Ca2Pd4Sn3Ge in P-4m2
functional: ML-DFT-r2SCAN
resistivity × MFP, worst axis: 36.9 ×10⁻¹⁶ Ω m²